Compound  Symmetry  Theory  Electron polaron binding energy [meV]
Gd2O2S  Pmmn  ML-r2SCAN  111
WSeO  P-6m2, No. 187  ML-r²SCAN+rVV10 and r²SCAN  4
Zn2Si3O8  C2/m, No. 12  ML-r2SCAN  152
Mg3TaO5  Cm, No. 8  ML-r2SCAN  239
BaI2O6  C2/m, No. 12  ML-r2SCAN  183
potassium metazirconate  Pnma, No. 62  ML-r2SCAN  148
potassium metasilicate  Cmc2_1, No. 36  ML-r2SCAN  159
Al4SiO8  C2/m, No. 12  ML-r2SCAN  178
ordered Ba0.6Sr0.4SnO3  Pnma, No. 62  ML-r2SCAN  89
Tl2Sn2Se3  C2/c, No. 15  ML-r²SCAN+rVV10 and r²SCAN  13
Ag5(NO4)Se  P2/c, No. 13  ML-r2SCAN  31
Sr7MgPd2Se12  R32, No. 155  ML-r2SCAN  38
Cu2ZrSeS2  C2/m  ML-r2SCAN  21
Ba2La2O5  Cmc21  ML-r2SCAN  156
KErMg2Al4Te10  P4mm, No. 99  ML-r²SCAN+rVV10 and r²SCAN  24
BaSrNF  R3m  ML-r2SCAN  102
TaAl4Ag3Te3Se5  P-1, No. 2  ML-r²SCAN+rVV10 and r²SCAN  20
ordered Cd0.5Zn0.5Te0.75S0.25  C2, No. 5  ML-r²SCAN+rVV10 and r²SCAN  8
Ba3Al2P4  C2/c, No. 15  ML-r2SCAN  45
Ge2Sb2Se7  Pmmn  ML-r²SCAN+rVV10 and r²SCAN  18
InSiF7  P2_1, No. 4  ML-r2SCAN  218
Li8Mg5Al6Sn3N16  P1, No. 1  ML-r2SCAN  79
RbLuF4  Pnma, No. 62  ML-r2SCAN  189
Ga2Se2S  Imm2, No. 44  ML-r²SCAN+rVV10 and r²SCAN  17
ordered Na3.6Li5.4NO3  Pm-3m, No. 221  ML-r2SCAN  129
Ge2IF3  C2221  ML-r2SCAN  102
HgZn2Se3  Cc, No. 9  ML-r²SCAN+rVV10 and r²SCAN  7
SrBVO5  P3_121, No. 152  ML-r2SCAN  354
K2LiAsO4  Cmc2_1, No. 36  ML-r2SCAN  155
SrAlIO6  Pmmn, No. 59  ML-r2SCAN  160
Li7MgI2Cl3O8  F222, No. 22  ML-r²SCAN+rVV10 and r²SCAN  236